Machine-learning estimates, not calculations

At the surrogate r2SCAN+rVV10 level, the MgAg(111)/InSe(0001) (P63/mmc) interface (remark: this method failed a lab check: work of separation) shows a separation work of 0.56 J m⁻².
At the surrogate r2SCAN+rVV10 level, the CoSn(10-10)/Cd(10-10) interface shows a separation work of 1.94 J m⁻².
According to surrogate r2SCAN+rVV10, the MnIr(101)/BeO(0001)A interface (remark: this method failed a lab check: work of separation) has a separation work of 2.24 J m⁻².
At the surrogate r2SCAN+rVV10 level, the ThCl4(101)/NaInSe2(11-20) interface shows a separation work of 0.51 J m⁻².
According to surrogate r2SCAN+rVV10, the Al(111)/AlAsO4(01-12) interface (remark: this method failed a lab check: work of separation) has a separation work of 1.66 J m⁻².
According to surrogate r2SCAN+rVV10, the FeNi(100)/TaSe3(001) interface has a separation work of 2.12 J m⁻².
At the surrogate r2SCAN+rVV10 level, the CuCl(110)/Cs2S3(010) interface shows a separation work of 0.28 J m⁻².
According to surrogate r2SCAN+rVV10, the NbIr(100)/YbIn(110) interface has a separation work of 3.4 J m⁻².
At the surrogate r2SCAN+rVV10 level, the Zr5Al3C(0001)/Cs2O(0001) interface (remark: this method failed a lab check: work of separation) shows a separation work of 0.51 J m⁻².
At the surrogate r2SCAN+rVV10 level, the RuTe2(100)/AgLaOS(001) interface shows a separation work of 0.96 J m⁻².
According to surrogate r2SCAN+rVV10, the HoHg(100)/Mo3Ge(100) interface has a separation work of 3.42 J m⁻².
At the surrogate r2SCAN+rVV10 level, the CoPt(001)/ThNi2(10-11) interface shows a separation work of 4.12 J m⁻².